# Predictions of a model fitted to DFT for possibly hypothetical materials (not first-principles results)

[ML-r²SCAN] V5Sb4Rh (space group Cmme): ρλ = 29.8 ×10⁻¹⁶ Ω m²